# A fitted model's guesses (not first-principles results)

Q: What does ML-DFT-r2SCAN give for Zn5Sc2Hf5SO17 (space group P-3m1)?
A: The static εr is 16.8.

Q: What does ML-DFT-r2SCAN give for amorphous Mo51Al24B13Zn12 oxide (remark: a learned potential made the glass)?
A: The static dielectric constant is 9.1.

Q: What does ML-DFT-r2SCAN give for Ta6Al2Ag2Sn13Ru16 (space group C2/m)?
A: The ΔHf is -0.29 eV/atom.

Task: estimate the ML-r2SCAN+rVV10 with HSE06 band edges result for the 1L WSi2N4/As(0001) interface (remark: this method failed a lab check).
Answer: electron barrier height 1.50 eV

Task: estimate the ML-DFT-r2SCAN result for amorphous germanium-tellurium-selenium (25 at.% Ge, 28 at.% Te and 47 at.% Se) (remark: a learned potential made the glass).
Answer: static dielectric constant 12.2

Q: What does ML-r2SCAN+U give for TaFrB2O6 (space group Pmn2_1) (remark: without LO-TO splitting)?
A: The highest optical phonon frequency at Γ is 1519 cm-1.

Q: What does ML-DFT-r2SCAN give for NbCo2(11-20) surface (space group P-3m1)?
A: The surface energy γ is 2.49 J/m2.

Q: What does ML-DFT-r2SCAN give for Ca2AgRh4Ge3 (space group P-4m2)?
A: The free-carrier plasma frequency is 3.58 eV.

Q: What does ML-r2SCAN with HSE06's shift give for amorphous B/Al-doped SiO2 (17 cation % B and 4 cation % Al) (remark: a learned potential made the glass; this method failed a lab check)?
A: The predicted Tauc band gap is 8.03 eV.

Task: estimate the ML-DFT-r2SCAN result for AlOs on amorphous Al2O3 with 4.5 O/nm² between them (remark: a learned potential made the glass).
Answer: unrelaxed work of separation 2.62 J/m2

Task: estimate the ML-DFT-r2SCAN result for NiNb5C4 (space group C2/m).
Answer: free-carrier plasma frequency 2.70 eV

Task: estimate the ML-r2SCAN+rVV10 with HSE06 band edges result for potassium replacing barium in Mg2BaAs2 (space group P-3m1) (remark: further charges may be stable).
Answer: (-/0) level relative to the valence band maximum 0.03 eV

Task: estimate the ML-DFT-HSE06 result for Ga2Rb3Br8 (space group Immm).
Answer: predicted Eg 0.00 eV

Task: estimate the ML-DFT-r2SCAN result for SnNi2ScLa2Ca2 (space group P-1).
Answer: predicted Eg 0.00 eV

Q: What does ML-DFT-r2SCAN give for Se as a dilute alloying solute in Al (space group P6/mmm)?
A: The enthalpy of dissolution of the solute from its elemental form is 0.90 eV.

Q: What does ML-r2SCAN with HSE06 band edges give for ScIr2 on Si(001), with segregated Al (remark: this method failed a lab check)?
A: The electron barrier height is 0.52 eV.

Task: estimate the ML-r2SCAN with HSE06's shift result for amorphous boron-tellurium-selenium (30 at.% B, 34 at.% Te and 36 at.% Se) (remark: a learned potential made the glass; this method failed a lab check).
Answer: predicted Tauc band gap 1.33 eV

Q: What does ML-r2SCAN+rVV10 give for Sb2Te(0001)/AlInAs2(100) [zincblende (110)] (remark: this method failed a lab check)?
A: The interfacial work of separation is 0.38 J/m2.

Q: What does ML-r2SCAN+rVV10 give for BiNa3F6 (space group P2_1/c)?
A: The compression modulus is 46.1 GPa.

Q: What does ML-r2SCAN+rVV10 give for Au6Fe4Ga8TiEr2 (space group P1)?
A: The ΔHf is -0.34 eV/atom.

Task: estimate the ML-DFT-r2SCAN result for In2La3Si5 (space group Cmcm).
Answer: ΔHf -0.59 eV/atom

Task: estimate the ML-DFT-HSE06 result for amorphous arsenic-antimony-tellurium-selenium (33 at.% As, 22 at.% Sb, 20 at.% Te and 25 at.% Se) (remark: a learned potential made the glass).
Answer: predicted bandgap without tail states 1.57 eV

Task: estimate the ML-r2SCAN+rVV10 result for La7GeBi2N2 (space group I4/mmm).
Answer: free-carrier plasma frequency 3.03 eV

Task: estimate the ML-r2SCAN+rVV10 with HSE06 band edges result for a BaAg2(011)/YF3(010) stack (remark: this method failed a lab check).
Answer: electron barrier height 2.22 eV

Task: estimate the ML-DFT-r2SCAN result for Pt12Pd3Ni (space group P4/mmm).
Answer: predicted Eg 0.00 eV

Task: estimate the ML-r2SCAN on a learned potential's paths result for migration of the bromine interstitial in La3B2O8Br (space group C2/c) (ion charge: -1, path: the easiest).
Answer: diffusion energy barrier 0.29 eV

Task: estimate the ML-DFT-r2SCAN result for amorphous zirconium-carbon-nitrogen (50 at.% Zr, 12 at.% C and 38 at.% N, mass density 2.445 g cm⁻³) (remark: a learned potential made the glass).
Answer: static dielectric constant 18.3

Q: What does ML-DFT-r2SCAN give for Zr2NaO4(110) surface (space group Imma)?
A: The ionization potential is 2.85 eV.

Task: estimate the ML-r2SCAN+rVV10 with HSE06 band edges result for Cd(0001) on MgF2(100).
Answer: electron barrier height 1.87 eV

Task: estimate the ML-r2SCAN+rVV10 with HSE06 band edges result for Fm-3m RbF(100) on F-43m SiGe(110).
Answer: hole barrier from RbF into SiGe -3.25 eV

Q: What does ML-r2SCAN+rVV10 give for Ba4P2O(211) surface (space group I4/mmm) (from the bulk band edges)?
A: The ionization potential is 2.16 eV.

Q: What does ML-DFT-r2SCAN give for InMgTm (space group P-62m)?
A: The bulk resistivity at room temperature is 30.9 μΩ cm.